Machine-learning estimates, not calculations

Pmmn Ag3Sn(001) on I4/mmm RbAgO(110) was studied in estimated r2SCAN+rVV10 (remark: this method failed a lab check: work of separation), where its W_sep equals 0.54 J/m². Within estimated r2SCAN+rVV10, orthorhombic Cr₃C₂(100)/hexagonal WN(101̄0) is found to have a W_sep of 3.75 J/m².